# Learned estimates of DFT results for real and hypothetical materials (not first-principles results)

With ML-r2SCAN+rVV10, we obtain for Ca2ZnBi2 (Cmc21) a lower limit of lattice thermal conductivity of 0.39 W/(m·K).
With ML-r2SCAN, we obtain for GaMnVMo (Imm2) (remark: probably metallic, and in good metals electrons carry most of the heat) a lower limit of lattice thermal conductivity of 1.2 W/(m·K).